Output of a DFT surrogate (not calculations):

When orthorhombic Sr2ThSc2Cu10Au18 in Pccm is calculated with ML-r2SCAN, the Debye temperature is 199 K.
When Sr2Au2Zn15 in R-3m is calculated with ML-r2SCAN, the absorptive part ε_2 of the interband dielectric function averaged from 800 to 2500 nm is 62.